Estimated by a model fitted to DFT

When silicon-site magnesium adjacent to carbon-site platinum (Mg(Si)–Pt(C)) in 4H-carborundum is calculated with ML-estimated HSE06, the binding energy of the complex for (Mg(Si)-Pt(C))^0 formed from Mg(Si)^1- + Pt(C)^1+ (energy cost of separating the pair) is 2.9 eV.

When hafnium-site lanthanum adjacent to the oxygen self-interstitial (La(Hf)–O(i)) in monoclinic hafnium dioxide (P21/c, #14) is calculated with surrogate HSE06, the binding energy of the complex for Fermi level at the host's own trapped hole's level (energy cost of separating the pair) is 0.62 eV.